Properties predicted by machine learning for materials that may not exist (not calculations):

At the ML-r²SCAN level, tetragonal Mg2ScIn2BiTe8 in P42nm shows a shear modulus of 14.7 GPa.
At the ML-r²SCAN level, a-Al30.4Hf5.9Ba3.2O60.6 (remark: a learned potential made the glass) shows a static dielectric constant of 10.4.
At the ML-r²SCAN level, the (10-17) rhombohedral SrLa2Pd9 surface in R-3m shows a work function of 3.46 eV.
At the ML-r²SCAN+rVV10 with HSE06 band edges level, VN (100) [Fm-3m]/NaCl (100) [Fm-3m] (remark: this method failed a lab check) shows an electron barrier of 2.40 eV.